Estimated by a model fitted to DFT

β-Ga2O3, B on Ga's site next to Br on O's site
functional: surrogate HSE06
binding energy (positive if they attract) (B_Ga(0) + Br_O(+1) → B_Ga–Br_O(+1)): 0.85 eV

baddeleyite-type HfO2, Be on Hf's site next to Si on Hf's site
functional: ML-predicted HSE06
charge-conserving binding energy for Be_Hf(-2) + Si_Hf(0) → Be_Hf–Si_Hf(-2): 0.83 eV

2H-MoS2 (space group P63/mmc), B replacing a Mo atom next to F on the S site
functional: ML-HSE06
charge-conserving binding energy for B_Mo(-1) + F_S(0) → B_Mo–F_S(-1): 1.56 eV

zinc-blende GaSb (space group F-43m), tellurium substituting for antimony beside an aluminum atom occupying a gallium site
functional: estimated HSE06
binding energy evaluated at the valence band's top: 0.06 eV